Estimates, from a fitted model

Columns: ML-estimated volume per atom [Å³]; ML-estimated thermal conductivity [W/mK]; ML-estimated Debye temperature θ_D [K]
H10RuN8Cl2O2: 10.4, 1.7, 272
Ca2La4S8IrO18: 15.4, 1.9, 332
TlBC3F5: 14.9, 1.3, 164
Ag3Hf2Cl14: 26, 0.52, 142
ErInAs2: 24, 7.8, 241
C5H7BrO2Sr: 11.3, 1.5, 276
MgIn0.7Sb0.3Br3: 30, 0.9, 168
Ce0.9Ti0.1O2: 13.3, 7.1, 453